Surrogate-model predictions

Q: What does surrogate r²SCAN+rVV10 give for an AgScSe₂(101̄0) (P3̄m1)/BaZnOS(001) (Cmcm) stack?
A: The work of separation is 0.89 J/m².

Task: estimate the surrogate r²SCAN+rVV10 result for a Co₂MnGe(100) (Fm3̄m)/AlInP₂(001) (P4̄m2) [zincblende (100)] stack (remark: this method failed a lab check: work of separation).
Answer: work of separation 2.62 J/m²

Task: estimate the surrogate r²SCAN+rVV10 result for Al3Sc(111) on TiSi2(010) (C54 structure) (remark: this method has passed no lab check, and failed one on pairs that react).
Answer: work of separation 2.68 J/m²

Q: What does surrogate r²SCAN+rVV10 give for a Fe₃Al₂Si₄(010) (Cmcm)/Al₂TiO₅(010) (Cmcm) stack (remark: this method failed a lab check: work of separation)?
A: The work of separation is 1.94 J/m².

Q: What does surrogate r²SCAN+rVV10 give for Cmcm HfGe2(010) on Pm-3m YPd3(100)?
A: The work of separation is 3.44 J/m².

Task: estimate the surrogate r²SCAN+rVV10 result for a Hf₂S(0001) (P6₃/mmc)/GdAlO₃(110) (Pnma) stack (remark: this method failed a lab check: work of separation).
Answer: work of separation 2.34 J/m²

Task: estimate the surrogate r²SCAN+rVV10 result for a NiTe₂(0001) (P3̄m1)/MgCu₂(111) (Fd3̄m) stack.
Answer: work of separation 1.52 J/m²

Task: estimate the surrogate r²SCAN+rVV10 result for a ScAl₃(111) (Pm3̄m)/NiAl(110) (Pm3̄m) stack.
Answer: work of separation 2.75 J/m²

Task: estimate the surrogate r²SCAN+rVV10 result for a Mo₃Te₄(101̄1) (R3̄)/W₂C(111) (Pbcn) stack.
Answer: work of separation 2.23 J/m²

Q: What does surrogate r²SCAN+rVV10 give for a ScNi₂(111) (Fd3̄m)/Ge₂As₂Te₅(0001) (P3̄m1) stack (remark: this method failed a lab check: work of separation)?
A: The work of separation is 2.55 J/m².

Q: What does surrogate r²SCAN+rVV10 give for P-3m1 Sb2Te(0001) on P43212 ZnP2(001) (remark: this method failed a lab check: work of separation)?
A: The work of separation is 0.4 J/m².

Task: estimate the surrogate r²SCAN+rVV10 result for the CuAu(101)–scheelite-structured CaWO₄(001) interface (remark: this method failed a lab check: a work of adhesion's change between two substrates).
Answer: work of separation 0.43 J/m²

Task: estimate the surrogate r²SCAN+rVV10 result for Pt(001) on Ni2B(112) (CuAl2 structure) (remark: this method has passed no lab check, and failed one on pairs that react).
Answer: work of separation 4.27 J/m²

Q: What does surrogate r²SCAN+rVV10 give for a ScPd₃(100) (Pm3̄m)/BaS(100) (Fm3̄m) stack (remark: this method failed a lab check: work of separation)?
A: The work of separation is 1.16 J/m².

Task: estimate the surrogate r²SCAN+rVV10 result for a Cr(100) (Im3̄m)/Te(101̄0) (P3₁21) stack (remark: this method failed a lab check: work of separation).
Answer: work of separation 2.2 J/m²

Task: estimate the surrogate r²SCAN+rVV10 result for a Pa(101) (I4/mmm)/MgTe(101̄0) (P6₃mc) stack (remark: this method failed a lab check: work of separation).
Answer: work of separation 1.21 J/m²

Q: What does surrogate r²SCAN+rVV10 give for an YSb(100) (Fm3̄m)/HfRu(100) (Pm3̄m) stack?
A: The work of separation is 2.72 J/m².

Task: estimate the surrogate r²SCAN+rVV10 result for a V₂GaC(101̄0) (P6₃/mmc)/Na(110) (Im3̄m) stack.
Answer: work of separation 0.94 J/m²

Q: What does surrogate r²SCAN+rVV10 give for a FePt(001) (P4/mmm)/CaTiO₃(010) (Pnma) stack (remark: this method failed a lab check: work of separation)?
A: The work of separation is 2.91 J/m².

Task: estimate the surrogate r²SCAN+rVV10 result for the Li(110)–Ti-terminated 211 MAX-structured Ti₂AlN(0001) interface (remark: this method has passed no lab check, and failed one on pairs that react).
Answer: work of separation 2.3 J/m²

Q: What does surrogate r²SCAN+rVV10 give for the RuAl(110)–lithiophosphate-structured Li₃PO₄(010) interface (remark: this method failed a lab check: a work of adhesion's change between two substrates)?
A: The work of separation is 0.79 J/m².

Q: What does surrogate r²SCAN+rVV10 give for a Fe(100) (Im3̄m)/La₂BiO₂(101) (I4/mmm) stack?
A: The work of separation is 1.61 J/m².

Q: What does surrogate r²SCAN+rVV10 give for Pm-3m SrTiO3(100) on Pa-3 RuS2(100)?
A: The work of separation is 0.93 J/m².

Q: What does surrogate r²SCAN+rVV10 give for a Nb₃Si₂(111) (P4/mbm)/FeP₂(001) (Pnnm) stack (remark: this method failed a lab check: work of separation)?
A: The work of separation is 4.15 J/m².